Values estimated by a neural network for possibly hypothetical materials (not calculations):

We ran ML-DFT (r2SCAN) on V8Cu8Si7Ag2Ge in #8 and found that its resistivity times mean free path is 35.7 ×10⁻¹⁶ Ω m².

When YZr2Au5 in #137 is calculated with ML-DFT (r2SCAN), the lowest plasmon is 11.9 eV.